1. TiGa6Te2 (P-62m): ML-r2SCAN+rVV10 SOC-corrected cohesive energy 3.19 eV atom⁻¹
2. Cu2Sr2OS2F2 (I4/mmm), at a temperature of 300 K: ML-r²SCAN 100 × τ_4ph⁻¹/τ_total⁻¹ for heat-carrying modes 18.8
3. dipotassium oxide (K2O) (Fm-3m): ML-r2SCAN+rVV10 calculated density 2.40 g/cm3
4. FeKAs (P6_3mc): ML-r2SCAN+rVV10 shifted to the HSE06 gap estimated energy difference ΔE (absorption onset minus band gap) 0.085 eV